Approximate values from a learned model (not first-principles results).

Calculations on BePd2(PO4)2 (Fddd) with ML-HSE06 yield an estimated E_gap of 2.74 eV.
With ML-HSE06, we obtain for Li5AgB6C6 (Immm) an estimated E_gap of 0.60 eV.
Calculations on C6H4N2O7U (P212121) with ML-HSE06 yield an estimated E_gap of 4.18 eV.
With ML-HSE06, we obtain for C15H13TiN2O4 (P-1) an estimated E_gap of 2.81 eV.